Estimates, from a fitted model

# ML-estimated E_g [eV]; ML-estimated thermal conductivity [W m⁻¹ K⁻¹]; ML-estimated static dielectric constant
SrBiBS4: 2.17, 0.85, 20.9
LaCs0.7Rb0.3Se4: 1.79, 0.73, 11.1
AlSb0.5P0.5: 1.84, 16.9, 11.2
Ca2NiRe0.08W0.92O6: 2.50, 2.84, 18.9
GeTe1.95S0.05: 0.42, 1.39, 16.0
H2PbC2Se2S2Cl2: 2.63, 0.85, 11.2
TbB(NbO4)2: 4.18, 2.69, 18.1
HgBi2Te4: 0.24, 0.79, 106